Surrogate-model predictions for known or invented materials:

formula & symmetry & case & functional & remark & result \\
\hline
RbKO2H2 & I4/mcm & - & ML-r2SCAN+rVV10 & - & bulk modulus 29.0 GPa \\
(11-28) MgSb4S7 surface & P6_3/mmc & - & ML-r2SCAN+rVV10 & - & surface energy 0.35 J/m² \\
amorphous Pd84Bi16 oxide & - & - & ML-r2SCAN+rVV10 & a learned potential made the glass & formation energy -0.98 eV/atom \\
CuIn5Te8 & P-42m & - & ML-r2SCAN+rVV10 & - & hole mass 0.77 m_e \\
W6Pt3Mo3C4N2 & P-6m2 & - & ML-r²SCAN & - & formation energy -0.31 eV per atom \\
Zr2BaF10 & C2/c & Ta substitutional on Zr & ML-r2SCAN with HSE06 band edges & further charges may be stable & transition level above valence band (+1/0) 6.47 eV \\
Mo2N(101) with a GeSb2Te4(0001) overlayer & - & - & ML-r2SCAN+rVV10 & this method failed a lab check & work of separation 2.52 J/m² \\
TiMg15Te8Se8 & R3m & - & ML-HSEsol & - & estimated band gap 1.94 eV \\